Cs2LuMnFe2Se6 [Iba2] / ML-r²SCAN+rVV10 shifted to the HSE06 gap / birefringence at 589 nm: 0.65
La3Ga5O12 [Ia-3d], Ca_La / ML-r²SCAN, against HSE06's band edges / defect's deepest level, from the nearer band edge: 1.00 eV
LaPO4 [I4_1/a] / ML-r²SCAN / electron mass (in the ab plane): 27.6 m_e
Th3Mn3FePd4Ru3 [Cmm2] / ML-r²SCAN / least unscreened plasma energy over polarisations: 1.81 eV
ZnSnO3 [R-3] / ML-DD-r²SCANH with spin-orbit coupling / excess of the least direct gap over the band gap by DD-r2SCANH: 0.060 eV
KPdZn6 [R-3m] / ML-r²SCAN / density: 5.66 g/cm³
CaBi2As2 [R-3m] / ML-r²SCAN+rVV10 / vibrational free energy (200 K): -17.1 meV/atom
tetragonal Sr2MgMoO6 / ML-r²SCAN / distance to the next conduction band: 0.55 eV
Li5CuSc2 [R3m] / ML-r²SCAN / states at Fermi level: 0.562 per eV per atom
LiAlSbS4 [Imma] / ML-r²SCAN / interband ε2 (2 eV): 1.26
P63/mmc Nb2GaC(0001) on Im-3m W(100) / ML-r²SCAN+rVV10 / contact potential: 0.37 eV
Al6CoSn [Pm-3] / ML-r²SCAN / unscreened plasma energy of free electrons: 4.38 eV
Na2BaF4 [Pbam] / ML-HSE06 / predicted band gap with spin-orbit coupling: 8.04 eV
Ba6In3Ge3RhS2 [Pnma] / ML-r²SCAN / highest plasma frequency: 1.84 eV
NiPd6Bi [P4/mmm] / ML-r²SCAN+rVV10 / states at Fermi level: 0.70 per eV per atom
film of SrF2(111) (Fm-3m) on Rb2TeCl6(100) (Fm-3m) / ML-r²SCAN+rVV10 with HSE06 band edges / conduction offset (film less substrate): 2.86 eV
BaSrTeS [R3m] / ML-r²SCAN+rVV10 and r²SCAN / elastic constant (C13): 28 GPa
VPt/4H-SiC(0001) Schottky contact / ML-r²SCAN with HSE06 band edges (remark: this method failed a lab check) / hole barrier: 1.52 eV
BaGaGe [P-6m2] / ML-r²SCAN / interband ε2 (1.5 eV): 9.6
Y2Mg2Ni [I4/mmm] / ML-r²SCAN / permittivity at 633 nm (ε2): 17.0
Bi4InSe7 [P-3m1] / ML-r²SCAN+rVV10 / density: 7.37 g/cm³
Ca3NiTa2O9 [P-3m1] / ML-r²SCAN+U / highest longitudinal phonon frequency at gamma: 881 cm-1
Sr2TiMoO6 [C2/m], T = 300 K / ML-r²SCAN / lattice thermal diffusivity: 1.57 mm²/s
Ca2Pr4Sn2SbN3 [Cmm2] / ML-r²SCAN / reflectance (550 nm): 37.6 %